Machine-learning estimates for known or invented materials (not simulated directly).

Q: What does ML-DFT (r2SCAN) give for CoSb₂S₄ (space group I-4, no. 82) (temperature: 300 K)?
A: The heat capacity at constant volume (Cv) is 1.6 MJ/(m³ K).

Task: estimate the ML-DFT (r2SCAN) result for MgZnCuSe₃ (space group P-6m2, no. 187).
Answer: Poisson's ratio (μ) 0.37

Q: What does ML-r2SCAN with HSE06 band edges give for Sm_{Ca} in Ca₃Ta₆Si₄O₂₆ (space group Cm, no. 8) (remark: further charges may be stable; 4f levels left out)?
A: The (+1/0) CTL below the CBM is 0.2 eV.

Task: estimate the ML-r2SCAN shifted to the HSE06 gap result for Na₆Nb₂In₂PO₁₃ (space group P-1, no. 2).
Answer: estimated excess of the optical onset over the energy gap 0.14 eV